Machine-learning estimates, not calculations

* film of hexagonal Hf<sub>3</sub>Al<sub>3</sub>C<sub>5</sub>(0001) on palmierite-type Sr<sub>3</sub>V<sub>2</sub>O<sub>8</sub>(0001): ML-r²SCAN+rVV10 (remark: this method failed a lab check: work of separation) work of separation per unit area 1.76 J/m2
* R-3m NaRhO2(0001) on P63/mmc K3Bi(10-10): ML-r²SCAN+rVV10 work of separation per unit area 1.03 J/m2
* film of rhombohedral Ca<sub>2</sub>PI(0001) on tetragonal Th<sub>2</sub>N<sub>2</sub>Te(102): ML-r²SCAN+rVV10 work of separation per unit area 0.29 J/m2
* C2/m Ni3Sn4(001) on P63/mmc Dy(10-11): ML-r²SCAN+rVV10 work of separation per unit area 2.62 J/m2
* film of cubic RuAl(100) on NaCl-type ErAs(100): ML-r²SCAN+rVV10 work of separation per unit area 4.03 J/m2
* film of cubic LaPb<sub>3</sub>(100) on cubic BaS(100): ML-r²SCAN+rVV10 (remark: this method failed a lab check: work of separation) work of separation per unit area 0.59 J/m2
* Pnma CaSnO3(010) on F-43m AlP(100): ML-r²SCAN+rVV10 work of separation per unit area 2.41 J/m2
* P-6m2 LiPd(10-10) on C2/c Al2Ge2O7(110): ML-r²SCAN+rVV10 (remark: this method failed a lab check: work of separation) work of separation per unit area 2.01 J/m2
* film of cubic MgSe<sub>2</sub>(100) on orthorhombic SrZnO<sub>2</sub>(101): ML-r²SCAN+rVV10 work of separation per unit area 0.53 J/m2
* film of cubic TaN(100) on bcc Cr(100): ML-r²SCAN+rVV10 work of separation per unit area 2.26 J/m2
* film of hexagonal NbSi<sub>2</sub>(0001) on cubic YPd<sub>3</sub>(110): ML-r²SCAN+rVV10 work of separation per unit area 3.77 J/m2
* P4/mmm TaRu(110) on Fm-3m ThP(100): ML-r²SCAN+rVV10 work of separation per unit area 2.9 J/m2
* film of orthorhombic IrGe(001) on wurtzite CuI(10-10): ML-r²SCAN+rVV10 (remark: this method failed a lab check: work of separation) work of separation per unit area 0.97 J/m2
* film of trigonal AlPO<sub>4</sub>(0001) on hexagonal Na<sub>3</sub>P(10-10): ML-r²SCAN+rVV10 work of separation per unit area 1.99 J/m2
* film of cubic Laves phase YRh<sub>2</sub>(110) on H-phase Ti<sub>2</sub>AlN(0001): ML-r²SCAN+rVV10 work of separation per unit area 4.7 J/m2
* P63/mmc TiSe(10-10) on P63/mmc Be(0001): ML-r²SCAN+rVV10 work of separation per unit area 1.15 J/m2
* film of face-centered cubic Ni(100) on cubic Co<sub>3</sub>O<sub>4</sub>(100): ML-r²SCAN+rVV10 (remark: this method failed a lab check: work of separation) work of separation per unit area 2.99 J/m2
* film of body-centered cubic K(111) on cubic LuS(100): ML-r²SCAN+rVV10 work of separation per unit area 0.33 J/m2
* Cmcm NiB(010) on Fd-3m LuIr2(110): ML-r²SCAN+rVV10 work of separation per unit area 3.72 J/m2
* P63/mmc Be(0001) on R-3c Al2O3(0001): ML-r²SCAN+rVV10 (remark: this method failed a lab check: work of separation) work of separation per unit area 0.87 J/m2
* film of trigonal Sc<sub>2</sub>C(0001) on zircon-type HfSiO<sub>4</sub>(100): ML-r²SCAN+rVV10 (remark: this method failed a lab check: work of separation) work of separation per unit area 1.97 J/m2
* film of orthorhombic V<sub>3</sub>B<sub>4</sub>(110) on cubic CaS(100): ML-r²SCAN+rVV10 (remark: this method failed a lab check: work of separation) work of separation per unit area 1.21 J/m2
* film of cubic NbN(100) on rutile-type CoF<sub>2</sub>(100): ML-r²SCAN+rVV10 (remark: this method failed a lab check: work of separation) work of separation per unit area 1.38 J/m2
* Pm-3m ZrRu(100) on I4/mcm Co2B(101): ML-r²SCAN+rVV10 work of separation per unit area 4.99 J/m2